Estimates, from a fitted model

# ML-estimated Poisson coefficient; ML-estimated Debye temperature [kelvins]; ML-estimated volume per atom [Å³ per atom]
FeSnRh2 | 0.34 309 14.82
CdIn2 | 0.40 137 24.3
CaSe2S5 | 0.28 205 24.7
GdNbPt | 0.34 218 20.5
Mo3Pd (Pm-3n) | 0.34 369 15.31
SrLa2SnTe3S3 | 0.29 217 28.6
Ca3.6Eu0.4Mg3Ga4 | 0.24 292 25.5
BaPtSb2 | 0.32 209 27.8
Ti0.9Ga0.1 | 0.30 406 17.16
Ca3Nb2Ru2C3 | 0.28 355 16.65
Cu0.86Ni0.14Rh2S4 | 0.35 282 16.74
InGe | 0.31 196 25.0
Ta8N | 0.32 264 16.50
Sr7SeS6 | 0.23 311 27.7
Co0.2Fe1.8O3 | 0.32 568 10.04
SnMn | 0.22 295 18.71